Properties predicted by machine learning (not calculations)

Crystal; Symmetry; Functional; Predicted bandgap [eV]
Br10 Tc3; P-1; ML-HSE06; 1.21